To the reader: each result here is what a machine-learned model estimates the named functional would give, not a calculation or measurement. Some random noise has been added.

Evaluating the segregation energy (final minus initial energy as the dopant leaves the semiconductor interior for the best interface site) for arsenic on the Si sublattice at the interface of Si(100) with an overlayer of Mg (remark: an idealized interface) with surrogate r²SCAN gives -0.20 eV.
With exchange and correlation described by surrogate HSE, the binding energy of the complex (neutral pair from neutral constituents, > 0 is attractive) for H on Si's site next to Y on Si's site in zinc-blende SiGe (F-43m, an ordered alloy) is about 2.35 eV.
This section concerns the Al(111)/Al-terminated aluminium diboride-structured AlB₂(0001) boundary decorated with hydrogen at 7.5 atoms per nm² (remark: not checked against measurements), whose work of separation (relaxed separated slabs minus the joined interface, per unit area, with the impurity on its preferred side) in surrogate r²SCAN is 0.9 J/m2.
The surrogate r²SCAN number for the interfacial dopant segregation energy of the Sb_Si substitutional defect at the interface between Ta₂Si (CuAl2 type) and SiGe(100) (remark: an idealized interface) is -0.70 eV.
Using surrogate HSE, we find that the cluster binding energy (isolated neutral vacancy and dopants minus the neutral cluster) for a vacancy with one Mg and one S on neighbouring lattice sites in diamond cubic Si (Fd-3m, cubic) is 5.3 eV.
Surrogate HSE predicts the pairing energy (positive if bound) for neutral pair from neutral constituents for the Ti-Zr pair (Ti_Zn–Zr_Zn) in zinc blende ZnS (F-43m) to be 1.3 eV.
